Surrogate-model predictions

formula  symmetry  case  functional  remark  result
3C-GaP  -  complex of a nitrogen atom occupying a phosphorus lattice site and the copper interstitial  estimated HSE06  shallow levels aren't counted  (+1/−1) defect level above the top of the valence band 1.76 eV
β-Si3N4  No. 176  complex of a zirconium atom occupying a silicon lattice site and the lithium interstitial  ML-estimated HSE06  shallow levels aren't counted  (−1/−2) defect level above the top of the valence band 5.5 eV